Learned estimates of DFT results for real and hypothetical materials (not first-principles results).

BaAgBiO3 [P21/m] / ML-r²SCAN+rVV10 (remark: without LO-TO splitting) / ω_max(Γ): 574 cm⁻¹